Compound  Method  Remark  Result
Pm-3m SrTiO3(110) on Cmcm CsCuO(110)  ML-r2SCAN+rVV10 with HSE06 band edges  -  valence offset (film less substrate) -2.75 eV
I-43d Cu15Si4(100) on Fd-3m TiW(100) [bcc (100)]  ML-r2SCAN+rVV10  this method failed a lab check  work of separation 3.98 J/m²